Crystal; Space group; Theory; Remark; Result
Pb3GeO5; P2_1; ML-hybrid DFT (HSE06); -; estimated band-gap energy 3.39 eV
amorphous Si–Ca–Mg–O (24 at.% Si, 7.6 at.% Ca, 6.5 at.% Mg and 62 at.% O); -; ML-r2SCAN+rVV10; a learned potential made the glass; density 2.63 g/cc